Estimated by a model fitted to DFT

estimated r²SCAN+rVV10 gives Ni3Sn4(001) [C2/m] on top of AgGaSe2(101) [I-42d] (remark: this method failed a lab check: work of separation) a work of separation (WoS) of 1 J/m².
estimated r²SCAN+rVV10 predicts that Os(0001) deposited on LaGaO3(120) (remark: this method failed a lab check: a work of adhesion's change between two substrates) has an interfacial cleavage energy of 1.46 J/m².
estimated r²SCAN+rVV10 gives Nb3Si(110) [P42/n] on top of In(101) [I4/mmm] a work of separation (WoS) of 2.77 J/m².
estimated r²SCAN+rVV10 gives I4/m Zr5Te4(110) on Im-3m W(111) a work of separation (WoS) of 2.13 J/m².
estimated r²SCAN+rVV10 gives LaCd(100) [Pm-3m] on top of YRh2(100) [Fd-3m] a work of separation (WoS) of 3.46 J/m².
estimated r²SCAN+rVV10 predicts that Na(110) deposited on Ti2N(111) (remark: this method has passed no lab check, and failed one on pairs that react) has an interfacial cleavage energy of 0.98 J/m².
estimated r²SCAN+rVV10 gives CoSi(100) [P213] on top of LaGa2(0001) [P6/mmm] a work of separation (WoS) of 2.78 J/m².
estimated r²SCAN+rVV10 gives Fm-3m Ir(111) on Pbam Y4C5(010) a work of separation (WoS) of 3.98 J/m².